crystal & symmetry & functional & smallest intraband plasma frequency [eV] \\
\hline
tetragonal Y2Rh4CuSb3 & P-4m2 & ML-r2SCAN meta-GGA & 2.5 \\
monoclinic Sr4ZnPtAu2 & P2/m & ML-r2SCAN meta-GGA & 3.0 \\
orthorhombic Mg2RuZn & Imm2 & ML-r2SCAN meta-GGA & 3.4 \\
RhIr3ZnB3 & Pmmm & ML-r2SCAN meta-GGA & 3.3 \\
tetragonal Lu4Co5In & P4/mmm & ML-r2SCAN meta-GGA & 1.4 \\
tetragonal Sr2Pd4InSb3 & P-4m2 & ML-r2SCAN meta-GGA & 3.8 \\
Sr4AgIn & C2/c & ML-r2SCAN meta-GGA & 1.7 \\
Ti8NiAg3 & P4/mmm & ML-r2SCAN meta-GGA & 2.5 \\
tetragonal YNiSiP & P4/nmm & ML-r2SCAN meta-GGA & 2.8 \\
Sr4TaSn3O12 & C2/m & ML-r2SCAN meta-GGA & 2.2 \\
hexagonal Sr3Ca3Lu2Sc & P-6m2 & ML-r2SCAN meta-GGA & 1.0 \\
orthorhombic BaNd2 & Imma & ML-r2SCAN meta-GGA & 1.9 \\